# Properties predicted by machine learning (not calculations)

Within ML-r2SCAN+rVV10, a-In0.05Sb0.13Te0.82 (remark: a learned potential made the glass) is found to have a Young's modulus of 20.6 GPa.
Mg2Al3InO8 (P21) (at 300 K) was studied in ML-r²SCAN, where its isotopically pure lattice thermal conductivity equals 13.5 W/(m K).
Within ML-r2SCAN+rVV10, a-Si0.6P0.22Al0.18O2.02 (remark: a learned potential made the glass) is found to have a Young's modulus of 65 GPa.
Within ML-r2SCAN+U, NaAlMgF6 (sodium aluminum magnesium fluoride) (P321, No. 150) (at 300 K) is found to have an isotopically pure lattice thermal conductivity of 3.9 W/(m K).